SrYbAsCl (space group R3m, #160); ML-HSE06; estimated energy band gap 1.28 eV